Surrogate-model predictions

surrogate r2SCAN+rVV10 predicts that I41/amd Sn(100) on Pm-3m YPd3(110) has an interface separation energy of 2.79 J m-2. surrogate r2SCAN+rVV10 gives Pnma HfSi(001) on P-6c2 BaTiSi3O9(0001) (remark: this method failed a lab check: work of separation) an interface separation energy of 1.66 J m-2. surrogate r2SCAN+rVV10 gives Cu3Au(111) on ZrO2(100) (polar orthorhombic hafnia structure) (remark: this method failed a lab check: a work of adhesion's change between two substrates) a work of interfacial separation per unit area of 0.81 J m-2. surrogate r2SCAN+rVV10 predicts that Amm2 KNbO3(100) on C2/m Al2O3(100) has an interface separation energy of 0.75 J m-2. surrogate r2SCAN+rVV10 predicts that rhombohedral BaGeF6(11-20) on top of MoSi2-type OsAl2(001) has an interface separation energy of 0.63 J m-2. surrogate r2SCAN+rVV10 predicts that Y(0001)/B-terminated Ta2B(001) (CuAl2 structure) (remark: this method has passed no lab check, and failed one on pairs that react) has a work of interfacial separation per unit area of 3.49 J m-2. surrogate r2SCAN+rVV10 gives rhombohedral Ba2NF(01-12) on top of rhombohedral Al2O3(0001) an interface separation energy of 1.67 J m-2. surrogate r2SCAN+rVV10 predicts that cubic KMgF3(110) on top of cubic Ge(110) has an interface separation energy of 0.7 J m-2.